Surrogate-model predictions

Formula & Theory & Remark & W$_{sep}$ [J m⁻²] \\
\hline
cubic LiGa(100) on tetragonal CoSn$_{2}$(110) & estimated r2SCAN+rVV10 & - & 1.68 \\
cubic AcH$_{2}$(110) on tetragonal BaTiO$_{3}$(110) & estimated r2SCAN+rVV10 & this method failed a lab check: work of separation & 1.93 \\
Fm-3m Pt(111) on Cmcm YGe(001) & estimated r2SCAN+rVV10 & - & 3.68 \\
trigonal CaMg$_{2}$Sb$_{2}$(0001) on monoclinic MnPS$_{3}$(001) & estimated r2SCAN+rVV10 & - & 0.4 \\